Estimated by a model fitted to DFT

Formula & Method & Remark & Result \\
\hline
P4/mmm FePt(100) on Pm-3n W(100) & surrogate r2SCAN+rVV10 & - & work of separation (WoS) 5.52 J/m² \\
Sr$_{2}$NI (0001)/MgAl$_{2}$Se$_{4}$ (0001) junction & surrogate r2SCAN+rVV10 & - & work of separation (WoS) 0.14 J/m² \\
Ir (001) on BaO (110) & surrogate r2SCAN+rVV10 & this method failed a lab check: a work of adhesion's change between two substrates & interfacial cleavage energy 1.62 J/m² \\
P-6m2 ZrTe(10-11) on R-3m PdCoO2(01-15) & surrogate r2SCAN+rVV10 & - & work of separation (WoS) 3.69 J/m² \\